Machine-learning estimates, not calculations

When C substituting for Al with Mg occupying one Al site as its nearest neighbour in wurtzite AlN is calculated with estimated HSE06, the binding energy (positive if they attract) (Fermi level at mid-gap) is 0.82 eV. When the I_O-K_i pair in rutile GeO2 (space group P42/mnm) is calculated with ML-estimated HSE06, the binding energy when E_F lies at the conduction band's bottom is -0.19 eV. When C on Ge's site next to Ta on Ge's site in diamond-cubic Ge (space group Fd-3m) is calculated with surrogate HSE06, the binding energy (positive if they attract) (C_Ge(0) + Ta_Ge(+1) → C_Ge–Ta_Ge(+1)) is 0.17 eV. When Ca on W's site next to Sc on W's site in 2H-WSe2 (space group P63/mmc) is calculated with surrogate HSE06, the fixed-charge binding energy for Ca_W(-1) + Sc_W(-1) → Ca_W–Sc_W(-2) is 0.54 eV. We ran ML-HSE06 on a Mg atom occupying a Si site paired with Sr substituting for Si in alpha-quartz SiO2 (space group P3221) and found that its stabilization energy of the pair in Mg_Si(-1) + Sr_Si(0) → Mg_Si–Sr_Si(-1) is 3.23 eV. We ran estimated HSE06 on the Mo_W-Te_S complex in bulk 2H-WS2 and found that its pair binding energy at total charge 0 is -0.11 eV. We ran ML-estimated HSE06 on one Fe atom in an interstitial position directly beside the Fe_i defect in diamond cubic Si (space group Fd-3m) and found that its pair binding energy at total charge +1 is 0.34 eV. We ran ML-estimated HSE06 on a complex of indium replacing an aluminum atom and tungsten in place of one lanthanum atom in rhombohedral LaAlO3 (space group R-3c) and found that its binding energy (positive if they attract) (between neutral defects) is 0.24 eV. When Ga substituting for C next to vanadium in an interstitial position in beta-silicon carbide is calculated with surrogate hybrid DFT (HSE06), the pairing energy for neutral pair from neutral constituents (isolated defects minus complex) is 2.04 eV. When the Hf_Al substitutional defect immediately neighbouring the Cu_i defect in sapphire (Al2O3) is calculated with estimated HSE06, the binding energy (positive if they attract) (Hf_Al(0) + Cu_i(-1) → Hf_Al–Cu_i(-1)) is 1.84 eV. We ran estimated HSE06 on a complex of a Mo atom occupying an In site and a Te_O substitution in bixbyite In2O3 and found that its stabilization energy of the pair in Mo_In(+2) + Te_O(0) → Mo_In–Te_O(+2) is 0.34 eV. We ran ML-HSE06 on Fe at a B site next to La replacing a B atom in h-BN (space group P63/mmc) and found that its reaction energy gain for Fe_B(0) + La_B(0) → Fe_B–La_B(0) is 0.7 eV. When Br at a site normally held by N as a nearest neighbour of the Mg-on-Ga substitution in wurtzite GaN (space group P63mc) is calculated with surrogate HSE06, the binding energy (positive if they attract) (between neutral defects) is 3.87 eV. We ran surrogate HSE06 on the As vacancy beside Cl substituting for As in zinc-blende AlAs (space group F-43m) and found that its binding energy (attraction positive) for Cl_As(0) + v_As(-1) → Cl_As–v_As(-1) is 0.77 eV. We ran estimated HSE06 on an O_i interstitial beside a K interstitial in zinc-blende GaP (space group F-43m) and found that its binding energy, neutral complex from neutral partners is 0.31 eV. When the Ca_Ga-Zn_Ga complex in zinc-blende GaAs (space group F-43m) is calculated with surrogate HSE06, the reaction energy gain for Ca_Ga(-1) + Zn_Ga(-1) + h⁺ → Ca_Ga–Zn_Ga(-1) is 0 eV. We ran ML-HSE06 on a complex of one Li atom in place of a host Hf atom and the Si_O substitutional defect at nearest-neighbour separation in Hf0.5Zr0.5O2 in hafnia's polar orthorhombic form, with Hf and Zr in alternate (001) planes and found that its binding energy (positive if they attract) (Fermi level at the host's own trapped hole's level) is 3.72 eV. We ran ML-estimated HSE06 on Ge on Zn's site next to interstitial F in zinc-blende ZnTe and found that its binding energy (positive if they attract) (between neutral defects) is 1.05 eV. When Nb on Y's site next to Te on O's site in bixbyite Y2O3 is calculated with ML-predicted HSE06, the fixed-charge binding energy for Nb_Y(0) + Te_O(-1) → Nb_Y–Te_O(-1) is 1.15 eV. When Ta substituting for Si next to a vacant N site in orthorhombic Si2N2O is calculated with ML-HSE06, the energy released by the reaction Ta_Si(0) + v_N(-1) → Ta_Si–v_N(-1) is 2.79 eV. We ran ML-HSE06 on In on B's site next to Zr on B's site in cubic BAs (space group F-43m) and found that its binding energy in the neutral charge state is -0.06 eV. When Cd on Zn's site next to Ga on Zn's site in InGaZnO4 (space group P2/m) (an ordered alloy) is calculated with surrogate HSE06, the binding energy (positive if they attract) (Fermi level at mid-gap) is 0.06 eV. We ran ML-predicted HSE06 on substitutional Sc on the Zn site next to one Cu atom in an interstitial position in wurtzite ZnO and found that its binding energy (positive if they attract) (Sc_Zn(+1) + Cu_i(+2) → Sc_Zn–Cu_i(+3)) is -1 eV. We ran ML-estimated HSE06 on a complex of Ti replacing a C atom and an extra, interstitial H atom in diamond (C) and found that its neutral complex dissociation energy is 0.44 eV. When a complex of F in place of one O atom and S on the O site in tetragonal SnO is calculated with ML-predicted HSE06, the pair binding energy at total charge +1 is 0.07 eV. When interstitial Cu next to an interstitial Be atom in monoclinic ZrO2 (space group P21/c) is calculated with ML-estimated HSE06, the binding energy for all-neutral constituents is 0.58 eV. When the C_Ge-Be_i pair in zinc-blende SiGe (space group F-43m) (an ordered alloy) is calculated with ML-predicted HSE06, the pair binding energy at total charge 0 is 0.72 eV. When the first-neighbour pair formed by substitutional Ba on the Ti site and Mg occupying one Sr site in tetragonal SrTiO3 (space group I4/mcm) is calculated with ML-predicted HSE06, the neutral complex dissociation energy is 0.75 eV. We ran ML-HSE06 on Ti substituting for Ga with the Ag_Ga substitutional defect as its nearest neighbour in β-Ga2O3 and found that its binding energy evaluated at the host's own trapped hole's level is -0.1 eV. We ran surrogate HSE06 on the 1NN complex of substitutional Zn on the Zr site with Ga substituting for Zr in zircon-type ZrSiO4 and found that its binding energy (positive if they attract) (Ga_Zr(-1) + Zn_Zr(-2) → Ga_Zr–Zn_Zr(-3)) is -0.45 eV. We ran surrogate HSE06 on the Se_O-Hf_i pair in HfSiO4 (space group I41/amd) and found that its binding energy (positive if they attract) (Se_O(0) + Hf_i(0) → Se_O–Hf_i(0)) is 1.11 eV. When the vanadium interstitial adjacent to a vacant O site in magnesium monoxide (MgO) is calculated with ML-predicted HSE06, the binding energy of the complex for EF at the VBM (positive if bound) is -2.06 eV.